Surrogate-model predictions

compound  symmetry  system  method  result
SiGe, ordered as zinc blende (the real alloy is random)  -  nearest-neighbour configuration of Zn occupying one Ge site and La occupying one Ge site  ML-HSE06  binding energy associated with La_Ge(+1) + Zn_Ge(-2) → La_Ge–Zn_Ge(-1) 0.88 eV
wurtzite GaN  -  N substituting for Ga immediately neighbouring a vacant N site  estimated HSE06  complex binding energy for total charge +2 1.31 eV
HfZrO4  Pc  substitutional P on the O site and one B atom in place of a host Zr atom on neighbouring sites, an ordered alloy  estimated HSE06  reaction energy gain for B_Zr(-1) + P_O(+1) → B_Zr–P_O(0) 2.28 eV
polar orthorhombic HfO2  -  first-neighbour pair formed by a single F interstitial and La at a site normally held by Hf  ML-estimated HSE06  binding energy (positive if they attract) (La_Hf(0) + F_i(+1) → La_Hf–F_i(+1)) 1.35 eV
silicon  -  Al_Si substitutional defect and Bi at a site normally held by Si on neighbouring sites  surrogate HSE06  pair binding energy at total charge 0 0.67 eV
α-Al2O3  -  complex of O at an interstitial site and the Fe_Al substitutional defect at nearest-neighbour separation  ML-HSE06  binding energy with the Fermi level at the conduction band's bottom -0.55 eV
CaF2  Fm-3m  nearest-neighbour configuration of Zr at a site normally held by Ca and the As-on-F substitution  estimated HSE06  binding energy (positive if they attract) (As_F(+3) + Zr_Ca(+2) → As_F–Zr_Ca(+5)) -1.09 eV
rock-salt MgO  -  Sn at a site normally held by Mg and Hf at a site normally held by Mg side by side  ML-estimated HSE06  binding energy at E_F = mid-gap -1.74 eV